Neural-network predictions for known or invented materials.

[ML-r2SCAN+rVV10 with HSE06 band edges] P63mc CdSe(10-10) deposited on R-3 MgTiO3(0001): valence offset (film less substrate) = 1.99 eV
[ML-r²SCAN] LuLa5In2 in I4/mmm, (001) surface: adsorption energy of C by r2SCAN = 1.12 eV
[ML-r²SCAN] Sc6Pd5Ag in Immm: predicted band gap = 0.00 eV
[ML-r2SCAN+rVV10] SrB2S4 in R-3, rhombohedral: electron effective mass = 2.24 electron masses
[ML-r²SCAN] Zr3Sc electrode on a-Al2O3 (remark: a learned potential made the glass; this method failed a lab check): effective work function = 3.59 eV
[ML-r²SCAN] (0001) Cs2K3LiGa2P4O16 surface in P-3m1, trigonal, from the bulk band edges: ionization energy = 5.45 eV
[ML-HSE] (112) BaCd2V2O8 surface in I41/acd, tetragonal, from the bulk band edges: ionization energy = 7.66 eV
[ML-RPBE] (0001) Mg2IrIn surface in P63/mmc, hexagonal: adsorption energy of CH3 by RPBE = 0.76 eV
[ML-r²SCAN] double perovskite NaCa2IO6: hole mass = 9.4 m_e
[ML-r2SCAN with HSE06's shift] amorphous Ge8P62Te30 (remark: a learned potential made the glass; this method failed a lab check): predicted Tauc gap = 0.64 eV
[ML-r2SCAN+rVV10] amorphous (SiO2)0.795(Y2O3)0.102(Al2O3)0.102 (remark: a learned potential made the glass): Young's modulus = 79 GPa
[ML-r²SCAN] Nd2Ni2Bi in P4/mbm: phonon-limited resistivity at 300 K = 52 μΩ cm
[ML-r²SCAN] Cr2InB in Cmcm, orthorhombic: formation energy = -0.04 eV per atom
[ML-r2SCAN+rVV10] Pca21 CoAsS(010) on a Fm-3m MgS(100) substrate (remark: this method failed a lab check): work of separation = 0.57 J/m²
[ML-r2SCAN+rVV10 with HSE06 band edges] I41/amd Sn(100) on Fm-3m PoO2(111) (remark: this method failed a lab check): electron barrier = -0.37 eV
[ML-DD-RSH-CAM] In2AlSb3 in Cmc21, Sb vacancy (remark: further charges may be stable): transition level above valence band (+1/0) = 0.50 eV
[ML-r²SCAN] La5AgZn2 in Ibam: predicted band gap = 0.00 eV
[ML-DD-RSH-CAM] Rb2HgGe in Cmcm, orthorhombic, Ge_i center (remark: further charges may be stable): transition level above valence band (+1/0) = 0.62 eV
[ML-r2SCAN+rVV10] Lu2Ni2I in Fmmm: formation energy = -0.67 eV per atom
[ML-r2SCAN+rVV10] IrSe2 bilayer (remark: this method failed a lab check): work of separation = 0.612 J/m²
[ML-r2SCAN+U] BaAlCr2O8 in P1, triclinic (remark: without LO-TO splitting): highest zone-center phonon = 985 cm⁻¹
[ML-r²SCAN] PIr4Nd3 in I4/mmm, tetragonal: plasma frequency = 3.33 eV
[ML-r²SCAN] amorphous Co63Al18Zr11W8 (remark: a learned potential made the glass): density = 8.52 g/cm³
[ML-r²SCAN] PtIr5Ga6 in P2/m: plasma frequency = 5.68 eV